Estimated by a model fitted to DFT

diamond, Ge atom occupying a C site paired with a K interstitial by ML-predicted HSE06 => binding energy (positive if they attract) (Ge_C(0) + K_i(+1) → Ge_C–K_i(+1)) -0.18 eV
monoclinic ZrO2, Hf_Zr substitutional defect immediately neighbouring an extra Li atom between lattice sites by surrogate HSE06 (remark: shallow levels aren't counted) => CBM-referenced depth of ε(+1/-1) 0.15 eV
wurtzite GaN in P63mc, Be on Ga's site next to interstitial Ga by ML-estimated HSE06 (remark: shallow levels aren't counted) => +2/0 thermodynamic level below the CBM 0.26 eV
wurtzite AlN, Ca on Al's site next to K on Al's site by surrogate HSE06 => binding energy (positive if they attract) (Fermi level at the valence band's top) 0.44 eV
α-quartz SiO2 in P3221, antimony substituting for silicon paired with scandium on the silicon site by surrogate HSE06 (remark: shallow levels aren't counted) => transition level above valence band (+1/0) 0.73 eV
beta-Ga2O3 in C2/m, substitutional I on the O sublattice paired with O replacing a Ga atom by ML-HSE06 => charge-conserving binding energy for I_O(+1) + O_Ga(-2) → I_O–O_Ga(-1) 3.06 eV
Hf0.5Zr0.5O2 in hafnia's polar orthorhombic form, with Hf and Zr in alternate (001) planes, Lu occupying one Hf site in the first coordination shell of Al occupying one Hf site by ML-estimated HSE06 => binding energy (positive if they attract) (between neutral defects) 1.25 eV
rutile SnO2, vacancy-mediated Fe_Sn (V_Sn partner) in the -3 charge state by ML-predicted r2SCAN => long-range migration barrier 2.85 eV
HfO2 in Pca21, complex of Y on the Hf site and an extra, interstitial F atom by ML-HSE06 => complex binding energy with E_F at the conduction band's bottom 0.23 eV
theta-Al2O3, Lu on Al's site next to interstitial H by surrogate HSE06 => neutral-state association energy 0.18 eV
4H-SiC in P63mc, nearest-neighbor pair of an extra, interstitial N atom and Cl replacing a C atom by ML-HSE06 => binding energy for E_F pinned at the conduction band's bottom 1.05 eV
zinc-blende GaAs, complex of Fe replacing a Ga atom and a N atom occupying an As site by ML-HSE06 => binding energy (positive if they attract) (between neutral defects) 0.24 eV